Estimated by a model fitted to DFT

Xe(110) covered by β-Co(111)
functional: ML-r²SCAN+rVV10
remark: this method failed a lab check: work of separation
W<sub>sep</sub>: 0.3 J m⁻²

LaMg<sub>2</sub>(100) covered by ZrPtGe(100)
functional: ML-r²SCAN+rVV10
W<sub>sep</sub>: 2.7 J m⁻²

CaI<sub>2</sub>(0001) covered by Y<sub>2</sub>BiO<sub>2</sub>(101)
functional: ML-r²SCAN+rVV10
remark: this method failed a lab check: work of separation
W<sub>sep</sub>: 0.3 J m⁻²

CaMg<sub>2</sub>As<sub>2</sub>(0001) covered by Ti<sub>3</sub>Al(0001)
functional: ML-r²SCAN+rVV10
remark: this method failed a lab check: work of separation
W<sub>sep</sub>: 1.5 J m⁻²